Machine-learning estimates, not calculations

tetragonal CuAu (001)/rhombohedral B13C2 (01-15) junction / surrogate r2SCAN+rVV10 / ideal work of separation 3.46 J/m^2
hexagonal TaB2 (0001)/CaF2-type NiSi2 (111) junction / surrogate r2SCAN+rVV10 / ideal work of separation 3.95 J/m^2
hexagonal Sr (10-10)/NaCl-type LiI (100) junction / surrogate r2SCAN+rVV10 (remark: this method failed a lab check: work of separation) / ideal work of separation 0.35 J/m^2
cubic LaPd3 (100)/cubic YPt3 (100) junction / surrogate r2SCAN+rVV10 / ideal work of separation 4.26 J/m^2
Bi (0001) deposited on MoC (10−10) (tungsten carbide type) / surrogate r2SCAN+rVV10 (remark: this method has passed no lab check, and failed one on pairs that react) / ideal work of separation 0.89 J/m^2
monoclinic Nb2Se3 (10-1)/TiAl3-type NbGa3 (101) junction / surrogate r2SCAN+rVV10 / ideal work of separation 1.04 J/m^2
hexagonal Y5Ge3 (0001)/AlB2-type ThNi2 (0001) junction / surrogate r2SCAN+rVV10 / ideal work of separation 3.28 J/m^2
orthorhombic BaB2Se6 (001)/rhombohedral RbIO3 (11-20) junction / surrogate r2SCAN+rVV10 / ideal work of separation 0.4 J/m^2
orthorhombic PtSi (100)/orthorhombic KAuO2 (001) junction / surrogate r2SCAN+rVV10 (remark: this method failed a lab check: work of separation) / ideal work of separation 0.47 J/m^2
Fd-3m LaPt2(110) on Fm-3m CaF2(110) / surrogate r2SCAN+rVV10 (remark: this method failed a lab check: work of separation) / ideal work of separation 1.19 J/m^2
Fm-3m Pt(110) on R32 Ni3S2(01-12) / surrogate r2SCAN+rVV10 / ideal work of separation 4.12 J/m^2
stannite-type Cu2CdGeTe4 (110)/cubic SnF3 (110) junction / surrogate r2SCAN+rVV10 / ideal work of separation 0.3 J/m^2
B2 SmRh (100)/cubic KBr (100) junction / surrogate r2SCAN+rVV10 (remark: this method failed a lab check: work of separation) / ideal work of separation 0.53 J/m^2
cubic LuPd (110)/B2 HoHg (110) junction / surrogate r2SCAN+rVV10 / ideal work of separation 2.2 J/m^2
I-42d AgAlS2(101) on C2/c MgGeO3(110) / surrogate r2SCAN+rVV10 / ideal work of separation 0.99 J/m^2
tetragonal KN3 (112)/cubic Ar (100) junction / surrogate r2SCAN+rVV10 / ideal work of separation 0.13 J/m^2